Estimated by a model fitted to DFT

When Fd-3m LiGa(100) on I4/mmm WSi2(101) is calculated with ML-estimated r²SCAN+rVV10, the work of separation is 2 J/m².
When MoB2 (01-12) [R-3m] grown on RbLuS2 (0001) [R-3m] is calculated with ML-estimated r²SCAN+rVV10 (remark: this method failed a lab check: work of separation), the work of separation is 0.6 J/m².
We ran ML-estimated r²SCAN+rVV10 on Mo2B (211) [I4/mcm] grown on IrP3 (100) [Im-3] (remark: this method failed a lab check: work of separation) and found that its work of separation is 3.4 J/m².
We ran ML-estimated r²SCAN+rVV10 on Fm-3m Cu(111) on R-3m RbTbSe2(10-14) (remark: this method failed a lab check: work of separation) and found that its work of separation is 0.9 J/m².